Surrogate-model predictions

| Formula | Functional | Remark | Work of separation per unit area [J m⁻²] |
|---|---|---|---|
| monoclinic CoGe(001) on a tetragonal Cu2CdSiTe4(001) substrate | ML-r²SCAN+rVV10 | this method failed a lab check: work of separation | 1.58 |